# A fitted model's guesses for known or invented materials (not first-principles results)

crystal & symmetry & theory & electron band mass [m_e] \\
\hline
NaV(SO4)2 & P-1 & ML-r2SCAN+U & 17.5 \\
Li$_{2}$S$_{2}$O$_{8}$ & P$\bar{1}$ & ML-DFT-r2SCAN & 12.9 \\
C$_{13}$H$_{17}$TaCl$_{2}$N$_{2}$OPtS & P$\bar{1}$ & ML-r2SCAN+rVV10 & 8.7 \\
Be$_{5}$Zn$_{3}$Hg$_{2}$Te$_{6}$S$_{4}$ & P2$_{1}$ & ML-r2SCAN, without spin-orbit coupling, over all directions & 0.36 \\
RbK3(TeO3)2 & P-3 & ML-r2SCAN+rVV10 & 1.32 \\
Ca$_{2}$LaBiSe$_{6}$ & R$\bar{3}$ & ML-DFT-r2SCAN & 0.60 \\
CuNb$_{2}$O$_{6}$ & Imm2 & ML-DFT-r2SCAN & 6.7 \\
IrSiPo & P2$_{1}$/c & ML-DFT-r2SCAN & 0.50 \\
BiAlPd$_{2}$Hf$_{2}$ & I$\bar{4}$2d, #122 & ML-DFT-r2SCAN & 0.55 \\
BaSF & P4/nmm & ML-DFT-HSE06 & 0.76 \\
BaSrIn$_{2}$Se$_{5}$ & P4/nmm & ML-DFT-r2SCAN & 0.248 \\
Cd$_{4}$ZnTe$_{2}$Se$_{3}$ & R3m & ML-DFT-r2SCAN & 0.105 \\
ZnCaZr2O6 & P63/m & ML-DFT-r2SCAN & 0.93 \\
Ca$_{7}$MgIrRu$_{7}$Cl$_{6}$F$_{42}$ & P$\bar{1}$ & ML-DFT-r2SCAN & 28 \\
Li$_{2}$CrF$_{4}$ & C2/m & ML-r2SCAN+U & 4.4 \\
Ge$_{16}$H$_{15}$N$_{3}$O$_{4}$ & R3m & ML-r2SCAN+rVV10 & 0.74 \\
Rb$_{2}$SeO$_{4}$ & Pnma & ML-DFT-r2SCAN & 0.56 \\
AuInSnTe$_{4}$ & I$\bar{4}$ & ML-DFT-r2SCAN & 0.209 \\
Al$_{3}$MoO$_{6}$ & R3 & ML-r2SCAN+U & 3.3 \\
NpCr$_{16}$P$_{8}$I$_{7}$O$_{32}$ & P4/nmm & ML-r2SCAN+U & 7.7 \\
Cs$_{4}$KCuO$_{2}$S & P4/mmm & ML-r2SCAN+rVV10 & 0.68 \\
Zr$_{2}$Ti$_{3}$H$_{8}$C$_{11}$O$_{3}$ & Pmn2$_{1}$ & ML-r2SCAN+rVV10 & 1.74 \\
C$_{9}$H$_{7}$BrN$_{2}$O$_{4}$ & P2$_{1}$ & ML-r2SCAN+rVV10 & 8.2 \\
NaBa4Ir2B8O18Br3 & P42nm & ML-DFT-r2SCAN & 2.13 \\